Estimated by a model fitted to DFT

When a W_Zr substitution beside Mg at a Zr site in monoclinic ZrO2 is calculated with estimated HSE06, the binding energy (positive if they attract) (Mg_Zr(-2) + W_Zr(+2) → Mg_Zr–W_Zr(0)) is 1.09 eV.

We ran ML-estimated HSE06 on the F_N-F_N complex in bulk hexagonal BN and found that its binding energy (positive if they attract) (F_N(-1) + F_N(0) → F_N–F_N(-1)) is 1.8 eV.